Machine-learning estimates, not calculations

Formula  Functional  Work of separation [J/m²]
Pm-3n V3Sb(110)/Fm-3m Co2FeAl(110) interface  ML-predicted r²SCAN+rVV10  4.9
Fd-3m C(110) on Pm-3m Na3OCl(110)  ML-predicted r²SCAN+rVV10  0.6